Surrogate-model predictions

| compound | functional | W_sep [J/m²] |
|---|---|---|
| TiGe₂(001)/RhSi(111) stack | ML-predicted r2SCAN+rVV10 | 3.3 |
| Cr₂AlC(0001)/Co₂MnSi(211) stack | ML-predicted r2SCAN+rVV10 | 4.9 |